Machine-learning estimates, not calculations

3C-SiC, V_C-F_i pair / ML-HSE06 / binding energy with pair and constituents neutral 4.18 eV